{"compound": "CaAl2O4", "space_group": "#227", "system": "chlorine incorporated on the oxygen sublattice", "method": "ML-r2SCAN with HSE06 band edges", "remark": "further charges may be stable", "(+/0) level's depth below the conduction band minimum [eV]": 0.37}
{"compound": "MgSeO4", "space_group": "Cmcm", "system": "interstitial H", "method": "ML-r2SCAN with HSE06 band edges", "remark": "further charges may be stable", "(+/0) level's depth below the conduction band minimum [eV]": 1.81}
{"compound": "InSbO4", "space_group": "C2/m", "system": "interstitial O", "method": "ML-HSE", "remark": "further charges may be stable", "(+/0) level's depth below the conduction band minimum [eV]": 1.61}
{"compound": "Mg2VN3", "space_group": "#36", "system": "gallium incorporated on the magnesium sublattice", "method": "ML-HSE", "remark": "further charges may be stable", "(+/0) level's depth below the conduction band minimum [eV]": 0.47}
{"compound": "TlCd(NO2)3", "space_group": "#146", "system": "sulfur incorporated on the oxygen sublattice", "method": "ML-HSE", "remark": "further charges may be stable", "(+/0) level's depth below the conduction band minimum [eV]": 3.17}
{"compound": "ordered In0.5Ga0.5P", "space_group": "#115", "system": "phosphorus vacancy", "method": "ML-DD-RSH-CAM", "remark": "further charges may be stable", "(+/0) level's depth below the conduction band minimum [eV]": 0.62}
{"compound": "InSiTe3", "space_group": "#12", "system": "hafnium incorporated on the tellurium sublattice", "method": "ML-r2SCAN+rVV10 with HSE06 band edges", "remark": "further charges may be stable", "(+/0) level's depth below the conduction band minimum [eV]": 0.36}
{"compound": "ordered Sn0.5Ge0.5O2", "space_group": "#109", "system": "aluminum incorporated on the tin sublattice", "method": "ML-HSE", "remark": "further charges may be stable", "(+/0) level's depth below the conduction band minimum [eV]": 2.82}
{"compound": "Al2AsN", "space_group": "#115", "system": "antisite nitrogen on the aluminum sublattice", "method": "ML-HSE", "remark": "further charges may be stable", "(+/0) level's depth below the conduction band minimum [eV]": 0.54}
{"compound": "La2TiO5", "space_group": "Pnma", "system": "Si on O's site", "method": "ML-HSE", "remark": "further charges may be stable", "(+/0) level's depth below the conduction band minimum [eV]": 1.61}
{"compound": "BaNp2TeO9", "space_group": "#4", "system": "interstitial hydrogen", "method": "ML-HSE", "remark": "further charges may be stable", "(+/0) level's depth below the conduction band minimum [eV]": 1.44}
{"compound": "La2Zr2O7", "space_group": "#12", "system": "iodine incorporated on the oxygen sublattice", "method": "ML-HSE", "remark": "further charges may be stable", "(+/0) level's depth below the conduction band minimum [eV]": 1.11}
{"compound": "Mg3Ga3BSb4As2", "space_group": "#176", "system": "antimony interstitial", "method": "ML-r2SCAN+rVV10 with HSE06 band edges", "remark": "further charges may be stable", "(+/0) level's depth below the conduction band minimum [eV]": 0.53}
{"compound": "ordered Mg0.75Zn0.25O", "space_group": "#47", "system": "copper incorporated on the magnesium sublattice", "method": "ML-DD-RSH-CAM", "remark": "further charges may be stable", "(+/0) level's depth below the conduction band minimum [eV]": 4.45}
{"compound": "Ba3Ca4Mg2Se9", "space_group": "I41/amd", "system": "interstitial Se", "method": "ML-r2SCAN+rVV10 with HSE06 band edges", "remark": "further charges may be stable", "(+/0) level's depth below the conduction band minimum [eV]": 2.52}
{"compound": "ordered Mg0.5Cd0.5SiP2", "space_group": "#82", "system": "iron incorporated on the magnesium sublattice", "method": "ML-HSE", "remark": "further charges may be stable", "(+/0) level's depth below the conduction band minimum [eV]": 1.76}
{"compound": "YBS3O12", "space_group": "C2/c", "system": "C on O's site", "method": "ML-HSE", "remark": "further charges may be stable", "(+/0) level's depth below the conduction band minimum [eV]": 4.43}
{"compound": "Cu2CdGeTe3S", "space_group": "Cm", "system": "La on Cd's site", "method": "ML-DD-RSH-CAM", "remark": "further charges may be stable", "(+/0) level's depth below the conduction band minimum [eV]": 0.01}
{"compound": "CdTe", "space_group": "P63mc", "system": "Zn on Cd's site", "method": "ML-r2SCAN+rVV10 with HSE06 band edges", "remark": "further charges may be stable", "(+/0) level's depth below the conduction band minimum [eV]": 1.90}
{"compound": "Ga2AlN3", "space_group": "#44", "system": "antimony incorporated on the gallium sublattice", "method": "ML-DD-RSH-CAM", "remark": "further charges may be stable", "(+/0) level's depth below the conduction band minimum [eV]": 1.24}
{"compound": "TlIrF6", "space_group": "#148", "system": "oxygen incorporated on the fluorine sublattice", "method": "ML-r2SCAN with HSE06 band edges", "remark": "further charges may be stable", "(+/0) level's depth below the conduction band minimum [eV]": 1.73}
{"compound": "Mg2Si", "space_group": "Fm-3m", "system": "Ga on Mg's site", "method": "ML-HSE", "remark": "further charges may be stable", "(+/0) level's depth below the conduction band minimum [eV]": 0.00}
{"compound": "Ca2Ga(CN3)(CN2)", "space_group": "#1", "system": "cerium incorporated on the calcium sublattice", "method": "ML-r2SCAN with HSE06 band edges", "remark": "further charges may be stable", "(+/0) level's depth below the conduction band minimum [eV]": 0.68}
{"compound": "Ca2Al2Zr2O9", "space_group": "#60", "system": "nitrogen incorporated on the oxygen sublattice", "method": "ML-HSE", "remark": "further charges may be stable", "(+/0) level's depth below the conduction band minimum [eV]": 4.76}
{"compound": "BaAg2MgV2O8", "space_group": "#147", "system": "silicon incorporated on the vanadium sublattice", "method": "ML-HSE", "remark": "further charges may be stable", "(+/0) level's depth below the conduction band minimum [eV]": 4.12}
{"compound": "ordered Ga0.25In0.75P", "space_group": "#215", "system": "antisite phosphorus on the indium sublattice", "method": "ML-r2SCAN with HSE06 band edges", "remark": "further charges may be stable", "(+/0) level's depth below the conduction band minimum [eV]": 0.39}
{"compound": "Ca2Si", "space_group": "#62", "system": "dysprosium incorporated on the calcium sublattice", "method": "ML-HSE", "remark": "further charges may be stable; 4f levels left out", "(+/0) level's depth below the conduction band minimum [eV]": 0.00}
{"compound": "Sb6S7", "space_group": "#11", "system": "fluorine incorporated on the sulfur sublattice", "method": "ML-r2SCAN with HSE06 band edges", "remark": "further charges may be stable", "(+/0) level's depth below the conduction band minimum [eV]": 0.08}
{"compound": "BeSe", "space_group": "#216", "system": "bromine incorporated on the selenium sublattice", "method": "ML-HSE", "remark": "further charges may be stable", "(+/0) level's depth below the conduction band minimum [eV]": 0.13}
{"compound": "KNaTe", "space_group": "Pnma", "system": "interstitial Te", "method": "ML-HSE", "remark": "further charges may be stable", "(+/0) level's depth below the conduction band minimum [eV]": 2.49}
{"compound": "Y2OS2", "space_group": "P21/c", "system": "As on S's site", "method": "ML-r2SCAN with HSE06 band edges", "remark": "further charges may be stable", "(+/0) level's depth below the conduction band minimum [eV]": 2.24}
{"compound": "Mg4Te3Se", "space_group": "P-43m", "system": "interstitial Te", "method": "ML-r2SCAN+rVV10 with HSE06 band edges", "remark": "further charges may be stable", "(+/0) level's depth below the conduction band minimum [eV]": 2.56}